Machine-learning estimates, not calculations

According to ML-r²SCAN+rVV10, the Zn(0001)–Si₂N₂O(010) interface (remark: this method failed its lab check) has a work of separation of 1.19 J/m².
According to ML-r²SCAN+rVV10, HfSi₂(010) (Cmcm) deposited on Pb(100) (Fm3̄m) has a work of separation of 2.06 J/m².
At the ML-r²SCAN+rVV10 level, TaNi₃(001) (Pmmn) deposited on Mg(101̄0) (P6₃/mmc) shows a work of separation of 3.05 J/m².
According to ML-r²SCAN+rVV10, the In(101)–B-terminated Ta₂B(001) interface (remark: this method has passed no lab check, and failed one on pairs that react) has a work of separation of 2.11 J/m².
According to ML-r²SCAN+rVV10, Ibam Ti6Ge5(010) on Pnma YFeO3(100) (remark: this method failed a lab check: work of separation) has a work of separation of 2.48 J/m².
According to ML-r²SCAN+rVV10, Pm-3m BaSnO3(110) on R-3m KPrS2(10-14) has a work of separation of 0.93 J/m².
At the ML-r²SCAN+rVV10 level, Pm-3m PaIr3(100) on Pm-3m ScAl3(100) shows a work of separation of 6.41 J/m².
According to ML-r²SCAN+rVV10, CoSn₂(110) (I4/mcm) deposited on RbErS₂(101̄4) (R3̄m) (remark: this method failed a lab check: work of separation) has a work of separation of 0.66 J/m².
At the ML-r²SCAN+rVV10 level, Pm-3m SrHg(110) on Pnma Pt2Ge3(001) shows a work of separation of 1.9 J/m².
According to ML-r²SCAN+rVV10, Pn-3m Cu2O(110) on F-43m AlSb(110) has a work of separation of 1.59 J/m².
At the ML-r²SCAN+rVV10 level, PtSi(101) (Pnma) deposited on GaGeTe(0001) (R3̄m) (remark: this method failed a lab check: work of separation) shows a work of separation of 0.62 J/m².
According to ML-r²SCAN+rVV10, P4/nmm TaMoN(001) on Immm Na2PtO2(001) (remark: this method failed a lab check: work of separation) has a work of separation of 1.11 J/m².
At the ML-r²SCAN+rVV10 level, TiIr₃(100) (Pm3̄m) deposited on PtS(101) (P4₂/mmc) (remark: this method failed a lab check: work of separation) shows a work of separation of 3.27 J/m².
At the ML-r²SCAN+rVV10 level, HgIn(011̄2) (R3̄m) deposited on Fe₃Al(111) (Fm3̄m) shows a work of separation of 2.34 J/m².
According to ML-r²SCAN+rVV10, NaBr(110) (Fm3̄m) deposited on GeSe(100) (Pnma) has a work of separation of 0.24 J/m².
According to ML-r²SCAN+rVV10, the Y(0001)–PbO(001) interface (remark: this method failed a lab check: a work of adhesion's change between two substrates) has a work of separation of 0.73 J/m².
According to ML-r²SCAN+rVV10, I4/mmm HfH2(101) on Pnma Sr2Sn(100) (remark: this method failed a lab check: work of separation) has a work of separation of 0.75 J/m².
According to ML-r²SCAN+rVV10, Im-3m Ta(110) on Fm-3m Pt(100) has a work of separation of 6.88 J/m².
At the ML-r²SCAN+rVV10 level, NbAs(103) (I4₁md) deposited on NiSb(101̄0) (P6₃/mmc) shows a work of separation of 1.25 J/m².
At the ML-r²SCAN+rVV10 level, Pnma CaZrO3(100) on Fm-3m Rb2Se(110) shows a work of separation of 0.88 J/m².
At the ML-r²SCAN+rVV10 level, Pnma SrY2O4(100) on Fm-3m SnF3(111) shows a work of separation of 1.07 J/m².
At the ML-r²SCAN+rVV10 level, NbPd₃(112) (I4/mmm) deposited on ZrH₂(101) (I4/mmm) shows a work of separation of 2.87 J/m².
At the ML-r²SCAN+rVV10 level, TaN(101̄0) (P6̄m2) deposited on CaBr₂(010) (Pnnm) (remark: this method failed a lab check: work of separation) shows a work of separation of 0.22 J/m².
According to ML-r²SCAN+rVV10, Pnnm OsSb2(101) on R-3m NaLuS2(0001) has a work of separation of 0.49 J/m².
According to ML-r²SCAN+rVV10, Sr₂Ru₃O₁₀(101̄) (C2/m) deposited on Co₃O₄(100) (Fd3̄m) (remark: this method failed a lab check: work of separation) has a work of separation of 2.32 J/m².
According to ML-r²SCAN+rVV10, the CuZn(110)–InTaO₄(010) interface (remark: this method failed a lab check: a work of adhesion's change between two substrates) has a work of separation of 1.43 J/m².
According to ML-r²SCAN+rVV10, R-3m LiPb(01-12) on I-42d CuAlSe2(101) (remark: this method failed a lab check: work of separation) has a work of separation of 0.59 J/m².
According to ML-r²SCAN+rVV10, V(110) (Im3̄m) deposited on Ir₂P(100) (Fm3̄m) has a work of separation of 6.74 J/m².
At the ML-r²SCAN+rVV10 level, P63/mmc BaAgP(11-20) on R-3m LiCoO2(0001) shows a work of separation of 1.25 J/m².
According to ML-r²SCAN+rVV10, LaNi₂(100) (Fd3̄m) deposited on CuTe(001) (Pmmn) has a work of separation of 1.64 J/m².
According to ML-r²SCAN+rVV10, BaNbO₃(110) (Pm3̄m) deposited on Ba₃As₂O₈(0001) (R3̄m) (remark: this method failed a lab check: work of separation) has a work of separation of 0.65 J/m².
At the ML-r²SCAN+rVV10 level, Fm-3m Ir(100) on R-3c LaAlO3(01-12) (remark: this method failed a lab check: work of separation) shows a work of separation of 1.69 J/m².